Estimates, from a fitted model

It is well established that the ML-estimated melting point of barium hexafluoropalladate (BaPdF6) is 955 K.
It is well established that the ML-estimated melting point of Na4SeS is 1249 K.
It is well established that the ML-estimated melting point of H10C20S4Cl7NO6 is 522 K.
It is well established that the ML-estimated melting point of Ta3O7Cl is 1841 K.
It is well established that the ML-estimated melting point of GdBiO3 is 1670 K.